These calculated values have been blurred a little, so none is exact

formula  space group  system  method  remark  result
zinc-blende GaSb  -  beryllium substituting for gallium next to a gallium vacancy  approximate HSE06  Be_Ga–v_Ga(-1) may not be converged  -1/-2 level below the conduction band minimum 0.15 eV
α-Al2O3  -  Ca replacing an Al atom beside Ca replacing an Al atom  approximate HSE06  -  charge transition level (0/-1) below the conduction band minimum 6.38 eV
diamond cubic Si  Fd-3m  Sn on the Si sublattice and a single Fe interstitial on neighbouring sites  approximate HSE06  -  binding energy of the complex formed via Sn_Si(0) + Fe_i(0) → Sn_Si–Fe_i(0) -0.04 eV
ZnS  F-43m  F migration by the interstitial mechanism, zinc-blende, charge -1  approximate r2SCAN  -  migration barrier (in all three dimensions) 1.33 eV